Q: What does ML-r2SCAN+rVV10 and r2SCAN give for Al2In25Ga5P32 [P1]?
A: The largest longitudinal component of the piezoelectric stress tensor in any direction is 0.1 C/m².

Task: estimate the ML-r2SCAN+rVV10 result for Na2CeUSe6 [Fm-3m].
Answer: energy difference between the first and second conduction bands 0.0 eV

Q: What does ML-r²SCAN give for Pd<sub>6</sub>SiZn<sub>5</sub> [Immm]?
A: The Im ε<sub>inter</sub> at ħω = 1 eV is 20.

Task: estimate the ML-r2SCAN+rVV10 result for K2Al2HfS6 [C2/m] (at 300 K).
Answer: heat-capacity-weighted anharmonic linewidth (% of frequency) 2.8

Q: What does ML-r²SCAN give for Mn2Li2O5 [Pnma]?
A: The combined IR intensity of all vibrational modes is 8314 km/mol.

Task: estimate the ML-r²SCAN result for CaSn<sub>2</sub>O<sub>5</sub> [P-1].
Answer: second-order elastic constant C<sub>11</sub> 225 GPa

Task: estimate the ML-r²SCAN result for NiZnSn<sub>14</sub> [Amm2].
Answer: lowest principal unscreened plasma frequency 4.3 eV

Task: estimate the ML-r2SCAN shifted to the HSE06 gap result for RaPdF6 [R-3m].
Answer: optical constant n at 589 nm 1.7